Sn(100) on ZrO2-terminated BaZrO₃(001) was studied in ML-r²SCAN+rVV10 with HSE06 band edges, where its n-type barrier height equals 1.46 eV. the CdS–Al₀.₃₇₅Ga₀.₆₂₅As₀.₅Sb₀.₅ heterointerface, (001) orientation, at the in-plane lattice constant of InP was studied in ML-HSE06 + SOC (remark: this method failed a lab check), where its CBO (Al₀.₃₇₅Ga₀.₆₂₅As₀.₅Sb₀.₅ relative to CdS) equals 0.84 eV. Si₀.₄₆La₀.₃₉Sc₀.₁₅O₁.₄₅₉N₀.₁₈ glass was studied in an ML model of a learned potential, where its mass density equals 4.44 g/cm^3. 46.5SrO·45.4SiO₂·8.1Ta₂O₅ glass was studied in an ML model of a learned potential, where its mass density equals 4.28 g/cm^3. Within ML-r2SCAN meta-GGA, a neutral vacancy on the Co sublattice in Fe-Co compound FeCo₂ in P4/mmm, tetragonal (Co-rich) is found to have a defect formation enthalpy ΔHf of 1.93 eV. Within ML-r²SCAN+rVV10, KAg2SbCl6 in R3 is found to have an average electron effective mass of 1.51 m_e. Within ML-r2SCAN meta-GGA, the Ca-Rh-Ga compound Ca₃RhGa₂ in Pnma, orthorhombic is found to have a Drude plasma frequency of 2.21 eV. Within ML-HSE06 hybrid DFT, KSmSe₂ (potassium samarium selenide) in R3̄m, rhombohedral is found to have an electronic contribution to the dielectric constant of 4.99. amorphous N98Ta2 oxynitride with 20% N was studied in ML-r²SCAN+rVV10 (remark: a learned potential made the glass), where its mass density equals 3.30 g/cm^3. Within ML-r²SCAN+rVV10, amorphous Ti63Si37 oxide (remark: a learned potential made the glass) is found to have a formation energy per atom of -3.15 eV atom⁻¹. Hf2Zr6B5AsO4 in P63/mmc was studied in ML-r2SCAN meta-GGA, where its predicted VBM–CBM gap equals 0.00 eV. Within ML-r2SCAN meta-GGA, BaSn₄P₆O₂₄ in R3̄, rhombohedral is found to have an average electron effective mass of 0.55 m_e. a largely disordered Lu₃Hf/a-Al₂O₃ stack, with 7 interfacial O atoms per nm² was studied in ML-r2SCAN meta-GGA (remark: a learned potential made the glass), where its unrelaxed W_sep equals 3.46 J/m2. The (110) surface plane of Sr₂ZnN₂ (strontium zinc nitride) in I4/mmm, tetragonal (from the bulk band edges) was studied in ML-r2SCAN meta-GGA, where its ionization potential equals 3.27 eV. Within ML-r2SCAN meta-GGA, non-crystalline Fe₇₇B₁₆C₇ (remark: a learned potential made the glass) is found to have a formation energy per atom of 0.09 eV atom⁻¹. Mg₃SSe₂ in P2₁/m, monoclinic was studied in ML-r²SCAN+rVV10, where its rigidity modulus equals 37.4 GPa. Within ML-r²SCAN+rVV10 with HSE06 band edges, B vacancy in BaB2O4 in Cc (in the growth that favours it most) (remark: further charges may be stable) is found to have a formation energy with the Fermi level at midgap of 2.64 eV. the SiGe (Ge fraction 0.25)–SiGe (Ge fraction 0.46875) heterointerface, (001) orientation, at the in-plane lattice constant of Si was studied in ML-HSE06 + SOC (remark: this method failed a lab check), where its VBO (Si₀.₇₅Ge₀.₂₅ relative to Si₀.₅₃₁₂₅Ge₀.₄₆₈₇₅) equals -0.23 eV. Within ML-r2SCAN meta-GGA, V₃O (vanadium oxide) in C2/m, monoclinic is found to have a formation energy of -1.11 eV atom⁻¹. ML PtS₂/Ta(111) was studied in ML-r²SCAN+rVV10, where its unrelaxed work of adhesion equals 6.67 J/m2. La5Ti4OsO18 in R3 was studied in ML-r²SCAN+rVV10, where its compression modulus equals 159 GPa. Within ML-r2SCAN meta-GGA, RuN5 in P4/mmm is found to have a Drude plasma frequency of 3.57 eV. Within ML-r2SCAN meta-GGA, the (001) surface of CaSi2O5 in Cmce (from the bulk band edges) is found to have an ionization potential of 5.70 eV. Within ML-r2SCAN meta-GGA, a single Al ↔ Ir site swap in Zr-Ir-Al compound Zr₆Ir₇Al₁₆ in Fm3̄m, cubic (charge: 0) is found to have an energy cost of swapping two nearby atoms of 1.55 eV.